| Compound | Space group | System | Method | Remark | Result |
|---|---|---|---|---|---|
| Rh2Au | Pbcn | - | ML-r²SCAN | - | shear modulus μ 72 GPa |
| Ag₂BaGeSe₂S₂ | C2 | - | ML-HSE06 | - | estimated VBM–CBM gap 1.21 eV |
| ThK₃Si₃PH₂O₁₃ | C2 | - | ML-r²SCAN | - | shear modulus μ 30.8 GPa |
| β-Y₂O₃/β-In₀.₅Al₀.₅GaO₃ heterostructure, coherently strained to (001)-oriented β-Al₀.₅Ga₁.₅O₃ | - | - | an ML model of a dielectric-dependent hybrid+SOC | this method failed a lab check | valence band offset of β-Y₂O₃ with respect to β-Al₀.₅In₀.₅GaO₃ -0.23 eV |
| Ir₁₅La₁₆SbO₄₈ | P2₁ | - | ML-r²SCAN | without LO-TO splitting | highest-frequency Γ mode without LO–TO splitting 683 1/cm |
| monolayer WSi2N4 on In(101) | - | - | ML-r2SCAN+rVV10 | - | unrelaxed W_sep 0.32 J/m² |
| Tc₃Sc₂Ge | P6₃/mmc | - | ML-r²SCAN | - | bulk modulus K 180 GPa |
| AsTeF₅ | Pbcm | (010) surface | ML-r2SCAN+rVV10 | - | ionization potential 8.08 eV |
| InK₂RbSb₂ | Ibam | - | ML-r2SCAN+rVV10 | - | estimated VBM–CBM gap 0.97 eV |
| ScSn₂ in contact with GaAs(100) | - | - | ML-r2SCAN with HSE06 band edges | this method failed a lab check | n-SBH 0.23 eV |
| Al–Mg–Si–Zr–O–N glass (12.3 at.% Al, 11.5 at.% Mg, 11.1 at.% Si, 6.1 at.% Zr, 48.4 at.% O and 10.6 at.% N) | - | - | ML-r2SCAN+rVV10 | a learned potential made the glass | gravimetric density 3.37 g cm⁻³ |
| Al–Ge–Mg–Si–O glass (22.7 at.% Al, 6.6 at.% Ge, 5.9 at.% Mg, 3.9 at.% Si and 60.9 at.% O) | - | - | ML-r2SCAN+rVV10 | a learned potential made the glass | formation energy per atom -2.86 eV/atom |